The reference value for the ML-estimated refractive index of Ca0.38Mn0.0031Sr0.3069Ba0.31F2 is 1.43.